crystal  theory  smallest cross-interface atomic separation [Å]
HoMg(100)/GaSb(110)  ML-r2SCAN+rVV10  2.82